SbSn4 (space group R-3m), (11-23) surface plane / ML-DFT-r2SCAN / surface formation energy 0.46 J m-2